Estimates for ideal, clean interfaces

compound  functional  remark  result
Pm-3m Ti3AlC(100)/P63mc beryllium oxide (10-10)  ML-predicted r²SCAN+rVV10  this method failed a lab check: work of separation  work of interfacial separation 1.8 J/m2
Cmcm CaTi2O4(001)/R-3c gallium borate (10-11)  ML-predicted r²SCAN+rVV10  this method failed a lab check: work of separation  work of interfacial separation 2.1 J/m2
Fm-3m Ir(111) on Cmc21 K2S3(110)  ML-predicted r²SCAN+rVV10  this method failed a lab check: work of separation  work of interfacial separation 1.2 J/m2
Pm-3m Ti3InN(111)/R-3m antimony(0001)  ML-predicted r²SCAN+rVV10  -  work of interfacial separation 1.6 J/m2
cobalt aluminide (110) coating on cadmium fluoride (110)  ML-predicted r²SCAN+rVV10  this method failed a lab check: a work of adhesion's change between two substrates  work of separation (WoS) 1.3 J/m2
R32 Ni3S2(01-12) on Pnnm InS(100)  ML-predicted r²SCAN+rVV10  this method failed a lab check: work of separation  work of interfacial separation 0.9 J/m2
CuPd(110) coating on bismuth oxide (−101)  ML-predicted r²SCAN+rVV10  this method failed a lab check: a work of adhesion's change between two substrates  work of separation (WoS) 1.1 J/m2
Pm-3m LaZn(100)/Cmcm titanium disilicide (010)  ML-predicted r²SCAN+rVV10  -  work of interfacial separation 2.9 J/m2
Fm-3m gadolinium antimonide (100)/I-42d silica(001)  ML-predicted r²SCAN+rVV10  this method failed a lab check: work of separation  work of interfacial separation 1.7 J/m2
P42/mnm MoO2(100) on I4/mmm ZrH2(101)  ML-predicted r²SCAN+rVV10  -  work of interfacial separation 2.2 J/m2
Fm-3m Co2FeAl(111)/I4/mmm K2HgO2(110)  ML-predicted r²SCAN+rVV10  this method failed a lab check: work of separation  work of interfacial separation 1.7 J/m2
Fm-3m silver chloride (110)/Cmcm dysprosium chloride (010)  ML-predicted r²SCAN+rVV10  -  work of interfacial separation 0.4 J/m2